Surrogate-model predictions

* tetragonal iron platinum (101) deposited on rhombohedral Sb2TeSe2 (0001): surrogate r2SCAN+rVV10 (remark: this method failed a lab check: work of separation) work of interfacial separation 1.09 J m⁻²